crystal & functional & remark & ideal work of separation [J m-2] \\
\hline
Os(0001) on RuB2(110) (ruthenium diboride structure) & ML-r2SCAN+rVV10 & this method failed a lab check & 4.79 \\
Fe (110) in contact with Y-ended YB$_2$ (11$\bar{2}$1) & ML-r2SCAN+rVV10 & this method failed a lab check & 2.94 \\